Wherever a method is named below, the value is a machine-learned estimate of what it would give, not a calculation or measurement. Some random noise has been added.

Our ML-r2SCAN estimate of the segregation energy per dopant atom for a single Au interstitial placed at the Ti2N-on-Ge(111) interface (remark: an idealized interface) is about -1.74 eV.
This section concerns the dopant-decorated vacancy Sb2B2V in germanium, whose total neutral-cluster binding energy in ML-HSE06 is 3.73 eV.
In the case of one W atom in place of a host Si atom directly beside Hf on the Si sublattice in SiGe (F-43m), the pair stabilization energy (energy saved by combining two neutral defects into a neutral complex) from ML-HSE06 is about 1.0 eV.
This section concerns an interstitial Zr atom sitting between the Au2Ga film and the Si(001) surface (remark: an idealized interface), whose bulk-to-interface segregation energy in ML-r2SCAN is -3.05 eV.
For reference, the ML-HSE06 defect binding energy (pair and separate parts all uncharged, positive means bound) for the first-neighbour pair formed by one Sc atom in place of a host Ge atom and a single Ni atom replacing Ge in GeO2 (P42/mnm) is 0.10 eV.
Note that the ML-r2SCAN bulk-to-interface segregation energy for the Cr interstitial at the buried interface of Yb3Ge5-covered Si(111) (remark: an idealized interface) is about -1.2 eV.
